According to ML-r2SCAN+rVV10 with HSE06 band edges, tetragonal LaOCl(001) deposited on rhombohedral Y6WO12(11-20) has a valence band lineup (LaOCl measured from Y6WO12) of -2.62 eV.
According to ML-r2SCAN+rVV10 with HSE06 band edges, tetragonal SnO2(100) deposited on cubic BeS(111)B, fit 2 has a valence band lineup (SnO2 measured from BeS) of -2.29 eV.
According to ML-r2SCAN+rVV10 with HSE06 band edges, rhombohedral NaYS2(10-14) deposited on orthorhombic GeS(100) has a valence band lineup (NaYS2 measured from GeS) of -1.14 eV.
According to ML-r2SCAN+rVV10 with HSE06 band edges, cubic InP(110) deposited on cubic GaP(110) has a valence band lineup (InP measured from GaP) of -0.04 eV.
At the ML-r2SCAN+rVV10 with HSE06 band edges level, tetragonal HgI2(001) deposited on tetragonal BiOI(001) shows a valence band lineup (HgI2 measured from BiOI) of 0.69 eV.
According to ML-r2SCAN+rVV10 with HSE06 band edges, F-43m GaAs(100) on Fm-3m SnTe(100), fit 2 has a valence band lineup (GaAs measured from SnTe) of -0.54 eV.
At the ML-r2SCAN+rVV10 with HSE06 band edges level, Fm-3m CaF2(111) on Cmcm InBr(010), fit 2 shows a valence band lineup (CaF2 measured from InBr) of -5.25 eV.
According to ML-r2SCAN+rVV10 with HSE06 band edges, F-43m BAs(110) on Pm-3m BaZrO3(110) has a valence band lineup (BAs measured from BaZrO3) of 3.73 eV.
According to ML-r2SCAN+rVV10 with HSE06 band edges, rhombohedral YOF(01-12) deposited on trigonal SiO2(10-10) has a valence band lineup (YOF measured from SiO2) of 0.91 eV.
According to ML-r2SCAN+rVV10 with HSE06 band edges, monoclinic AlGa3N4(010) [wurtzite (11-20)] deposited on cubic PbS(100) has a valence band lineup (AlGa3N4 measured from PbS) of -1.45 eV.
At the ML-r2SCAN+rVV10 with HSE06 band edges level, β-YSF(10-10) deposited on tetragonal CuInS2(110) shows a valence band lineup (YSF measured from CuInS2) of -1.47 eV.
At the ML-r2SCAN+rVV10 with HSE06 band edges level, orthorhombic Sr3As4(110) deposited on zinc-blende ZnTe(100) shows a valence band lineup (Sr3As4 measured from ZnTe) of -0.06 eV.
According to ML-r2SCAN+rVV10 with HSE06 band edges, cubic C(100) deposited on monoclinic Ga2S3(010) has a valence band lineup (C measured from Ga2S3) of 0.33 eV.
At the ML-r2SCAN+rVV10 with HSE06 band edges level, cubic SrZrO3(110) deposited on tetragonal ZnGeAs2(110) shows a valence band lineup (SrZrO3 measured from ZnGeAs2) of -3.40 eV.
According to ML-r2SCAN+rVV10 with HSE06 band edges, Fm-3m SrF2(110) on I4/m Ba2CaWO6(112), fit 3 has a valence band lineup (SrF2 measured from Ba2CaWO6) of -2.83 eV.
At the ML-r2SCAN+rVV10 with HSE06 band edges level, cubic RbCl(110) deposited on Cs2SnBr6(111) [Fm-3m] shows a valence band lineup (RbCl measured from Cs2SnBr6) of -0.21 eV.